A fitted model's guesses for materials that may not exist.

Compound  Space group  System  Functional  Mean of the two principal surface stresses (tension positive) [N/m]
Th2Ni  I4/mcm  (101) surface  ML-r²SCAN  1.87
lutetium titanium oxide Lu2Ti2O7  Fd-3m, no. 227  (110) surface  ML-r2SCAN+U  1.65
zinc oxide ZnO2  Pnma, no. 62  (100) surface  ML-r²SCAN  1.72
scandium aluminum oxide ScAlO3  P-6m2, no. 187  (11-22) surface  ML-r²SCAN  1.49
La-Co-Ga compound LaCoGa  Pnma, no. 62  (001) surface  ML-r²SCAN  1.50
barium platinum arsenide Ba2PtAs2  C2/m, no. 12  (010) surface  ML-r²SCAN  0.40
silver copper manganese telluride AgCu2MnTe4  I-42m, no. 121  (001) surface  ML-r²SCAN  0.19
Ca-Cu-In compound Ca2CuIn  P4/mmm, no. 123  (103) surface  ML-r²SCAN  0.50
bismuth scandium oxide Bi2Sc4O9  P63mc, no. 186  (11-20) surface  ML-r²SCAN  0.33
sodium hafnium selenide Na2HfSe3  P21/m, no. 11  (10-1) surface  ML-r2SCAN+rVV10  0.33
aluminum yttrium nitride AlY3N4  Pm-3m, no. 221  (110) surface  ML-r²SCAN  1.36
Ca9Ge4O  I4/m, no. 87  (001) surface  ML-r²SCAN  0.53
Pb2As2O7  C2/m, no. 12  (100) surface  ML-r2SCAN+U  0.58
Ni-Ru-Ga-Al compound NiRuGaAl  F-43m, no. 216  (110) surface  ML-r²SCAN  4.04
Cu9Sn6Ge6P8Ru6  Cm, no. 8  (021) surface  ML-r2SCAN+rVV10  0.86
BiSbS3  Pnma, no. 62  (101) surface  ML-r²SCAN  0.18
calcium tantalum oxide CaTa2O6  P42/mnm, no. 136  (110) surface  ML-r²SCAN  0.68
Zr2SeO3  C2/m, no. 12  (10-1) surface  ML-r2SCAN+rVV10  1.59
silver beryllium indium telluride AgBe2InTe4  I-42m, no. 121  (101) surface  ML-r2SCAN+rVV10  0.06
Sc4AlGa3As2P6  Cm, no. 8  (010) surface  ML-r²SCAN  0.84
Pb-Ni-Al compound Pb6Ni7Al16  Fm-3m, no. 225  (331) surface  ML-r²SCAN  1.60
Nd-Ti-Bi compound Nd3TiBi5  P63/mcm, no. 193  (0001) surface  ML-r2SCAN+rVV10  0.70
barium strontium sulfide BaSr2S3  Immm, no. 71  (001) surface  ML-r²SCAN  0.58
Lu4As3Se  Cmmm, no. 65  (001) surface  ML-r²SCAN  1.05